Estimated by a model fitted to DFT

{"formula": "zinc-blende ZnTe", "case": "Cu in an interstitial position complexed with Ni in an interstitial position", "xc": "ML-estimated hybrid DFT (HSE06)", "complex binding energy (> 0 is attractive) for Fermi energy at the conduction band edge [eV]": 0.34}
{"formula": "wurtzite beryllium monoxide", "case": "Sb incorporated on the Be sublattice complexed with an O monovacancy", "xc": "surrogate hybrid DFT (HSE06)", "complex binding energy (> 0 is attractive) for Fermi energy at the conduction band edge [eV]": 1.57}
{"formula": "2H-moly disulfide", "sg": "P6_3/mmc", "case": "Al incorporated on the Mo sublattice complexed with O incorporated on the S sublattice", "xc": "estimated hybrid DFT (HSE06)", "complex binding energy (> 0 is attractive) for Al(Mo)′′ + O(S)^{×} -> (Al(Mo)-O(S))′′ [eV]": 0.35}
{"formula": "alpha-quartz SiO2", "sg": "P3221", "case": "Ag on Si's site next to Hf on Si's site", "xc": "ML-estimated hybrid DFT (HSE06)", "complex binding energy (> 0 is attractive) for neutral pair from neutral constituents [eV]": 0.78}